Formula & Theory & Remark & W_sep [J/m²] \\
\hline
bilayer ZrTiSe4 & ML-r2SCAN+rVV10 & this method failed a lab check & 0.310 \\
FeBr3 (2L) & ML-r2SCAN+rVV10 & this method failed a lab check & 0.202 \\
LuAgP2Se6 (2L) & ML-r2SCAN+rVV10 & this method failed a lab check & 0.256 \\
NiCl2O8 (2L) & ML-r2SCAN+rVV10 & this method failed a lab check & 0.186 \\